Learned estimates of DFT results for real and hypothetical materials (not simulated directly):

Formula & Space group & Method & Estimated band-gap energy [eV] \\
\hline
GaFe6GeB2 & P63/mmc & ML-HSE & 0.0 \\
Ba$_{2}$PbS$_{3}$ & Immm & ML-HSE & 2.7 \\
CuP$_{4}$S$_{3}$Br & Cmce & ML-HSE & 2.7 \\
Ca$_{3}$(PO$_{4}$)$_{2}$ & P2$_{1}$/c & ML-HSE & 7.1 \\
Y$_{6}$Hf$_{5}$PdO$_{21}$ & P$\bar{1}$ & ML-G0W0 with spin-orbit coupling & 3.7 \\
BaCF & C2/m & ML-HSE & 4.8 \\
Fr3LiSi2S6 & C2/c & ML-HSE & 4.0 \\
CdAsP & P4$_{1}$2$_{1}$2 & ML-HSE & 1.7 \\
BiMg2P3I4 & R3m & ML-HSE06+D3 & 1.4 \\
Cs2OsI2Cl4 & Fddd & ML-HSE & 1.4 \\
K$_{3}$YPu$_{2}$S$_{6}$ & P$\bar{4}$3m & ML-HSE & 2.4 \\
C$_{10}$H$_{14}$ClCr$_{3}$O$_{2}$ & Cc & ML-HSE & 3.1 \\
InUO4 & P2/c & ML-HSE & 3.3 \\
Cd$_{3}$TeSe$_{2}$ & Imm2 & ML-HSE & 1.3 \\
InGaPb2Br8 & P-3m1 & ML-HSE & 2.8 \\
AgAu$_{2}$Sc$_{6}$Ga$_{3}$O$_{15}$ & Cm & an ML model of an optimally tuned hybrid with spin-orbit coupling & 3.7 \\
K$_{2}$TiF$_{6}$ & Fm$\bar{3}$m & ML-GW (G₀W₀@r²SCAN) & 10.1 \\
NH$_{4}$MgAsO$_{4}$·6H$_{2}$O & Pmn2$_{1}$ & ML-HSE & 6.4 \\
Sc$_{3}$GaTe$_{6}$ & Fmmm & ML-HSE & 0.1 \\
Sc4Bi2HPtF12 & C2/m & ML-HSE & 0.7 \\
CaBa$_{5}$P$_{4}$ & P6$_{3}$mc & ML-HSE & 1.4 \\
CsAlCl$_{4}$ & Pnma & ML-G0W0 with spin-orbit coupling & 9.0 \\
BaSeO$_{4}$ & P2$_{1}$/c & ML-HSE & 6.1 \\
C$_{5}$H$_{3}$BrN$_{2}$S & P2$_{1}$/c & ML-GW (G₀W₀@HSE06) & 4.7 \\